Surrogate-model predictions (not calculations).

With ML-r2SCAN+rVV10 with HSE06 band edges, we obtain for TiN(001) on BeAl2O4(100) (olivine structure) a Φ$_{Bn}$ of 4.29 eV.
Calculations on a Hf$_{4}$CuSi$_{4}$/Cd$_{2}$SeTe(110) Schottky contact with ML-r2SCAN yield an interface energy E$_{int}$ of 0.67 J m⁻².
Calculations on Zn2SnGeP4 (space group I-4) with ML-r2SCANh yield an ε$_{∞}$ of 9.8.
Calculations on a BaSi$_{6}$/InGaAs$_{2}$(110) Schottky contact with ML-r2SCAN yield an interface energy E$_{int}$ of -0.44 J m⁻².
Calculations on a film of I4$_{1}$md niobium phosphide (001) on Fm$\bar{3}$m barium oxide (100) with ML-r2SCAN+rVV10 (remark: this method failed a lab check) yield a work per unit area to separate the interface into two free surfaces of 1.47 J m⁻².
Calculations on Sr and Ni on each other's sites in SrNi2N2 (space group I41/amd) (charge: 0) with ML-r2SCAN yield a ΔE for site exchange of a nearby atom pair of 3.52 eV.
With ML-r2SCAN+U, we obtain for rhombohedral O9 Ta2 V4 (space group R$\bar{3}$c, no. 167) a formation energy from the elements of -2.69 eV/atom.
Calculations on SrMg2Bi2 (space group P-3m1) with ML-r2SCAN yield a modulus of rigidity of 26.3 GPa.
With ML-HSE06, we obtain for monoclinic Co1 Cu2 Mn1 O4 (space group P2/m, no. 10) a predicted energy gap of 1.66 eV.
Calculations on glassy Ga–Ge–Se (43 at.% Ga, 47 at.% Ge and 10 at.% Se) with ML-r2SCAN with HSE06's shift (remark: a learned potential made the glass; this method failed a lab check) yield a predicted Tauc band gap of 0.67 eV.
With ML-r2SCAN+rVV10, we obtain for the platinum(111)/ζ-Fe2N-structured ditungsten carbide (101) interface (remark: this method failed a lab check) a reversible work per unit area to separate the interface into two free surfaces of 4.42 J m⁻².
With ML-r2SCAN+rVV10 with HSE06 band edges, we obtain for Pnma PtSi(101) on C2/m Ga4GeO8(20-1) (remark: this method failed a lab check) a Φ$_{Bn}$ of 0.09 eV.
Calculations on the Ag$_{\mathrm{In}}$ defect in monoclinic ordered In$_{0.25}$Ga$_{0.75}$N (space group Cm, no. 8) with an ML model of the study of a defect (r2SCAN, against HSE06's band edges) (remark: further charges may be stable) yield a ΔH$_{f}$ of the defect at E$_{F}$ = E$_{VBM}$ + E$_{g}$/2 in its most favorable growth limit of 4.48 eV.
Calculations on TiAl(101) on SiO2(110) (rutile structure) with ML-r2SCAN+rVV10 (remark: this method failed a lab check) yield a reversible work per unit area to separate the interface into two free surfaces of 1.48 J m⁻².
With ML-r2SCAN, we obtain for crystalline PtW on amorphous HfO2 (remark: a learned potential made the glass; this method failed a lab check) an effective work function of the metal on the dielectric of 4.50 eV.
With ML-r2SCAN, we obtain for orthorhombic Ni2 O5 S2 Sm2 (space group Pmn2$_{1}$, no. 31) (remark: without LO-TO splitting) a highest Γ-point phonon frequency of 785 1/cm.
With ML-r2SCAN, we obtain for monoclinic Ag1 Ge1 In1 S3 (space group P2$_{1}$, no. 4) (remark: without LO-TO splitting) a highest Γ-point phonon frequency of 372 1/cm.
With ML-r2SCAN+rVV10 with HSE06 band edges, we obtain for P63/mcm Hf5Ge3(0001) on P63/mmc InSe(0001) (remark: this method failed a lab check) a Φ$_{Bn}$ of 0.76 eV.
With ML-PBEsol, we obtain for orthorhombic Ag1 Y5 Zn2 (space group Cmmm, no. 65) a predicted energy gap of 0.00 eV.
Calculations on a (10$\bar{1}$4) slab of rhombohedral In1 Sb1 Te1 (space group R$\bar{3}$m, no. 166) with ML-r2SCAN yield an E$_{surf}$ of 0.33 J m⁻².
With ML-HSE06, we obtain for rhombohedral Br6 Ge1 Na4 (space group R$\bar{3}$c, no. 167) a predicted energy gap of 4.06 eV.
With ML-HSE06, we obtain for glassy Si-Sr-O-N (cation ratio Si:Sr = 72:28, N/(N+O) = 0.18) (remark: a learned potential made the glass) a predicted bandgap energy with band tails included of 4.48 eV.
With ML-r2SCAN, we obtain for amorphous Si64La24Mg12 oxynitride with 38% N (remark: a learned potential made the glass) a static relative permittivity of 12.1.
With ML-r2SCAN+rVV10, we obtain for a film of P6$_{3}$/mmc Ti$_{2}$GaN(10$\bar{1}$0) on Cmce Bi$_{2}$TeO$_{6}$(010) (remark: this method failed a lab check) a work per unit area to separate the interface into two free surfaces of 2.54 J m⁻².
Calculations on Fm-3m Co(110) on C2/c Bi2Se3O10(110) with ML-r2SCAN+rVV10 with HSE06 band edges (remark: this method failed a lab check) yield a Φ$_{Bn}$ of 1.63 eV.
Calculations on orthorhombic K1 N3 Np1 O11 (space group Fmm2, no. 42) with ML-r2SCAN yield a modulus of rigidity of 6.5 GPa.
Calculations on P4/mmm potassium tetrachloroplatinate (201) on I$\bar{4}$2d copper gallium telluride (110) with ML-r2SCAN+rVV10 with HSE06 band edges yield a barrier height for holes going from K$_{2}$PtCl$_{4}$ to CuGaTe$_{2}$ of -2.12 eV.
With ML-r2SCAN+rVV10 with HSE06 band edges, we obtain for C2/c Y$_{2}$MoO$_{6}$(100) on Fm$\bar{3}$m rubidium hexachlorostannate (110) a barrier height for holes going from Y$_{2}$MoO$_{6}$ to Rb$_{2}$SnCl$_{6}$ of 1.46 eV.
Calculations on a (100) slab of orthorhombic O1 S1 Y1 (space group Cmce, no. 64) with ML-r2SCAN+rVV10 yield an ionization potential (IP) of 5.90 eV.
Calculations on a (110) slab of cubic Au1 Ni7 (space group Fm$\bar{3}$m, no. 225) with ML-r2SCAN yield a WF of 4.52 eV.
With ML-r2SCAN+rVV10, we obtain for orthorhombic Hg2 In3 Li1 Mn1 S9 (space group Pnma, no. 62) a predicted energy gap of 0.30 eV.
With ML-r2SCAN, we obtain for tetragonal Ni2 P2 Th1 (space group P4/nmm, no. 129) a predicted energy gap of 0.00 eV.